Estimates from a network trained on simulations.

At the ML model of a dielectric-dependent hybrid + spin-orbit coupling level, the junction between La$_{0.5}$Bi$_{0.5}$InO$_3$ and SrGeSe$_3$ on Ca$_{0.5}$Pb$_{0.5}$Zr$_{0.5}$Hf$_{0.5}$O$_3$(001) (remark: this method failed a lab check) shows a valence band discontinuity ΔE$_v$ (positive if higher in La$_{0.5}$Bi$_{0.5}$InO$_3$) of 0.43 eV. According to an ML model of a dielectric-dependent hybrid + spin-orbit coupling, the junction between β-Al$_{0.75}$In$_{0.5}$Ga$_{0.75}$O$_3$ and β-Al$_{1.25}$In$_{0.5}$Ga$_{0.25}$O$_3$ on β-In$_{0.25}$Ga$_{1.75}$O$_3$(010) (remark: this method failed a lab check) has a valence band discontinuity ΔE$_v$ (positive if higher in β-Al$_{0.75}$In$_{0.5}$Ga$_{0.75}$O$_3$) of 0.17 eV. According to an ML model of a dielectric-dependent hybrid + spin-orbit coupling, the junction between KNbO$_3$ and Ba$_{0.5}$Pb$_{0.5}$Zr$_{0.75}$Hf$_{0.25}$O$_3$ on KNbO$_3$(001) (remark: this method failed a lab check) has a valence band discontinuity ΔE$_v$ (positive if higher in KNbO$_3$) of -0.61 eV. According to an ML model of a dielectric-dependent hybrid + spin-orbit coupling, the junction between KNbO$_3$ and NaTaO$_3$ on LaScO$_3$(001) (remark: this method failed a lab check) has a valence band discontinuity ΔE$_v$ (positive if higher in KNbO$_3$) of 0.24 eV.